Estimates, from a fitted model

# ML-estimated maximum zone-centre phonon frequency [wavenumbers]; ML-estimated bulk modulus [gigapascals]; ML-estimated Debye temperature [kelvin]; ML-estimated average atomic volume [Å³]
Mg₀.₂Ti₂InCo₀.₈ is 317 123 344 16.70
As2 Cu2 H4 S9 is 1565 26.5 260 18.12
Na2Pb(WO4)2 is 895 53 264 14.37
AlP₀.₇Sb₀.₃ is 434 79 418 22.7
Co1 F6 In1 is 603 22.4 323 13.19
LiNiC2 is 1656 90 474 10.78
Ba3EuNi3SF13 is 586 65 299 14.91
Al3 F14 K5 is 651 31.8 352 14.74